# Learned estimates of DFT results for materials that may not exist (not first-principles results)

The (01-12) facet of scandium tungsten nitride ScW2N5 [R32, no. 155] (from the bulk band edges) was studied in ML-r²SCAN, where its IP equals 5.58 eV.